Neural-network predictions for possibly hypothetical materials

hexagonal Ba2Y2ScV12Se (No. 191)
functional: ML-r²SCAN
elastic tensor component C44: 18.2 GPa

tetragonal Cu5Rh4Ir (No. 123)
functional: ML-r²SCAN
energy of the lowest plasmon mode: 16.3 eV

CsTeF5 (Pnma)
functional: ML-r²SCAN+rVV10
electron mass parallel to the c-axis: 1.53 mₑ

monoclinic MnCo6Re2Ni2O16 (No. 5)
functional: ML-r²SCAN+U shifted to the HSE06 gap
n_c(589 nm): 2.52

orthorhombic BaSrSiO4 (No. 19)
functional: ML-r²SCAN
piezoelectric stress coefficient e_33 maximized over crystal orientation: 0.04 C m⁻²

trigonal ScMnPt2Ga2 (No. 164)
functional: ML-r²SCAN
elastic tensor component C13: 82 GPa

orthorhombic Sc3Al (No. 44)
functional: ML-r²SCAN
absorption cross section per unit volume of a small sphere in water from 400 to 700 nm: 18.9 μm²/μm³

monoclinic Ac(NO3)3 (No. 14)
functional: ML-r²SCAN+rVV10
elastic tensor component C44: 13.1 GPa